Rough figures, taken from calculations and perturbed at random

Formula  Symmetry  Case  Functional  Remark  Result
baddeleyite (ZrO2)  -  one Cl atom in place of a host O atom with F at a site normally held by O as its nearest neighbour  approximate HSE06  -  transition level above valence band (+2/+1) 4.72 eV
HfZrO4  Pc  nitrogen at an oxygen site paired with a missing oxygen atom, an ordered alloy  approximate HSE06  a level of N_O–v_O may be missing  ε(+3/+1) referenced to the valence band edge 2.04 eV